Crystal; Space group; Theory; Result
tetragonal ScBi2O4I; P4/mmm; ML-r2SCAN meta-GGA; electronic dielectric constant 6.3
Li2W2O7; Pnma; ML-r2SCAN meta-GGA; optical dielectric constant calculated with r2SCAN 4.3
LiTlZnSe2; C2/m; ML-r2SCAN meta-GGA; electronic dielectric constant 6.9
orthorhombic Sr6HfO8; Cmc21; ML-HSE06 hybrid DFT; electronic dielectric constant 3.2